Formula & Symmetry & Case & Theory & Remark & Result \\
\hline
Cs5Rb3Cl8 & P21 & - & ML-HSE06 hybrid DFT & - & predicted band gap 6.18 eV \\
Ge2TeO & R3m & (11-20) surface & ML-r²SCAN+rVV10 & - & surface energy 0.33 J/m2 \\
ZrMnIr & Imma & - & ML-r2SCAN meta-GGA & - & energy of formation -0.69 eV/atom \\
Cd0.5Mg0.5S0.9375Te0.0625/GaAs1−xSbx (x = 0.75) on AlSb(001) & - & - & ML-HSE06 + SOC & this method failed a lab check & electron barrier from the first layer into the second -0.14 eV \\
ZnO & P63mc & Si on Zn's site, in the growth that favours it most & ML-r²SCAN with HSE06 band edges & further charges may be stable & formation energy with Fermi level in mid gap -1.50 eV \\
BaIn2Se2 & R-3m & - & ML-r2SCAN meta-GGA & - & hole mass 0.289 m_e \\
Ca2Pt3Ge2 & C2/m & - & ML-r2SCAN meta-GGA & - & plasma frequency 3.74 eV \\
melt-quenched amorphous Se49Te28Sb17Si6 & - & - & an ML model of a learned potential & - & density 4.94 g/cm³ \\
InY2Sn & P4/mmm & - & ML-r2SCAN meta-GGA & - & energy of formation -0.67 eV/atom \\
F-43m AlAs(110) on P-3m1 ThCu2P2(10-11) & - & - & ML-r²SCAN+rVV10 with HSE06 band edges & - & valence offset (film less substrate) -0.79 eV \\
amorphous Sb43Al29Ta15Y13 oxynitride with 12% N & - & - & ML-r2SCAN meta-GGA & a learned potential made the glass & predicted gap with tail states 2.83 eV \\
In2SnTe & I-42d & Te-on-Sn antisite defect & ML-r²SCAN+rVV10 with HSE06 band edges & further charges may be stable & transition level above valence band (+1/0) 0.35 eV \\
KNbO3/KxAg1−xNbO3 (x = 0.5) on GdScO3(001) & - & - & an ML model of a dielectric-dependent hybrid + SOC & this method failed a lab check & electron barrier from the first layer into the second 0.05 eV \\
YAgS2 & R-3m & - & ML-r²SCAN+rVV10 & - & hole mass 0.71 m_e \\
SiO2/HfO2 (amorphous, oxide dipole layer with B/Sm = 50/50, B + Sm dose: 10.9×10¹⁴ atoms/cm²) & - & - & ML-r2SCAN meta-GGA & a learned potential made the glass; this method failed a lab check; the HfO2 is largely crystalline & threshold shift -0.336 V \\
Sr4B6O13 & I-43m & temperature: 300 & ML-r2SCAN meta-GGA & - & mean lattice thermal conductivity with one isotope of each element at 300 K by the Boltzmann equation in r2SCAN 2.63 W/(m K) \\